Machine-learning estimates, not calculations

| compound | theory | remark | work of separation [J/m²] |
|---|---|---|---|
| Hf(10-11) [P63/mmc]/InGaAs2(100) [P-4m2] [zincblende (110)] interface | estimated r2SCAN+rVV10 | this method failed a lab check: work of separation | 2.58 |
| MgPd(111) [Pm-3m]/Sr2Nb2O7(010) [Cmc21] interface | estimated r2SCAN+rVV10 | this method failed a lab check: work of separation | 1.2 |
| I-4 ZnIn2Se4(100) on Fm-3m MgO(100) | estimated r2SCAN+rVV10 | - | 0.19 |
| Pnma SrGd2O4(001) on Pm-3m BaSnO3(110) | estimated r2SCAN+rVV10 | - | 1.83 |
| BaNbO3(100) [Pm-3m]/InSb(100) [F-43m] interface | estimated r2SCAN+rVV10 | this method failed a lab check: work of separation | 0.99 |
| Ba3In2O6(001) [I4/mmm]/ZrCoBi(110) [F-43m] interface | estimated r2SCAN+rVV10 | - | 1.62 |
| Zr2Se(010) [Pnnm]/Ba2Bi2O5(100) [P21/c] interface | estimated r2SCAN+rVV10 | this method failed a lab check: work of separation | 1.98 |
| B-terminated VB2(0001)/Sc(0001) interface | estimated r2SCAN+rVV10 | this method has passed no lab check, and failed one on pairs that react | 5.77 |
| NbB2(10-11) [P6/mmm]/Ti2N(110) [P42/mnm] interface | estimated r2SCAN+rVV10 | - | 4.13 |
| Au(100) [Fm-3m]/Ti9Se2(100) [Pbam] interface | estimated r2SCAN+rVV10 | - | 4.03 |
| Ca3VN3(001) [Cmcm]/B6O(10-11) [R-3m] interface | estimated r2SCAN+rVV10 | - | 3 |
| YbIn(110) [Pm-3m]/W2C(010) [Pbcn] interface | estimated r2SCAN+rVV10 | - | 3.31 |
| Tc(10-10) [P63/mmc]/ScAl3(110) [Pm-3m] interface | estimated r2SCAN+rVV10 | - | 3.53 |
| ZrTe2(0001) [P-3m1]/Mo2GaC(0001) [P63/mmc] interface | estimated r2SCAN+rVV10 | - | 1.85 |
| LiF(100) [Fm-3m]/ZnAl2O4(100) [Fd-3m] interface | estimated r2SCAN+rVV10 | - | 0.75 |
| Pm-3m ZrRu(110) on I-42d ZnSnSb2(110) | estimated r2SCAN+rVV10 | this method failed a lab check: work of separation | 2.17 |
| MoSi-terminated Mo3Si(001)/Pt3Sn(111) interface | estimated r2SCAN+rVV10 | this method has passed no lab check, and failed one on pairs that react | 3.73 |
| V3Sn(110) [Pm-3n]/InAs(110) [F-43m] interface | estimated r2SCAN+rVV10 | this method failed a lab check: work of separation | 3.27 |
| GeO2(10-10) [P3121]/NaCl(110) [Fm-3m] interface | estimated r2SCAN+rVV10 | - | 1.1 |
| Cu(111) [Fm-3m]/SrMg2As2(0001) [P-3m1] interface | estimated r2SCAN+rVV10 | this method failed a lab check: work of separation | 1.41 |
| I4/m Nb5Se4(110) on R-3m BaNiF6(10-10) | estimated r2SCAN+rVV10 | this method failed a lab check: work of separation | 1.57 |
| WB2(0001) [P63/mmc]/YAg(111) [Pm-3m] interface | estimated r2SCAN+rVV10 | - | 3.17 |
| Ni3Sn4(20-1) [C2/m]/ScPt3(100) [Pm-3m] interface | estimated r2SCAN+rVV10 | - | 3.13 |
| Pt2Ge(11-21) [P-62m]/Rb2Se(111) [Fm-3m] interface | estimated r2SCAN+rVV10 | this method failed a lab check: work of separation | 0.56 |